Estimates, from a fitted model

For each compound: ML-estimated fundamental gap [electronvolts]; ML-estimated average atomic volume [Å³ per atom]; ML-estimated highest Γ-point phonon frequency [cm-1]; ML-estimated volume modulus [GPa]
Ge₀.₉Fe₀.₁Te, 0.57, 26, 180, 38.9
Li₇Te₆Sb₃S₂, 0.92, 26, 390, 24.4
LaBiCo₂O₆, 0.92, 11.7, 660, 146
Li₂CdSi₀.₁Sn₀.₉S₄, 2.94, 22, 454, 42.2
KAl0.92In0.08Se2, 3.17, 28, 413, 21.6
InAl₀.₉₉Fe₀.₀₁Sb₂, 1.03, 31, 314, 52
Ho₆Bi₄Se₁₅, 0.67, 27, 192, 51
KSc₆Mn₄Ni₃O₂₂, 1.58, 10.6, 697, 170
RbGaSe₃, 2.05, 30, 293, 18.8
Cs₀.₉₂K₀.₀₈SmCdSe₃, 2.45, 32, 210, 24.4
Bi₃Au₂Se₇Br, 0.78, 26, 214, 37.4
Ag₁.₉₅Cu₀.₀₅Te, 0.30, 23, 175, 57
Li₆Sn₇Cd₃S₁₈Se₂, 2.43, 23, 400, 36.8
B6Li7O6, 4.23, 9.5, 1358, 60
CdCr₂Se₃.₂O₀.₈ (Fd-3m, No. 227), 1.37, 19.8, 411, 91
LaNbSe2O8, 3.78, 14.4, 915, 56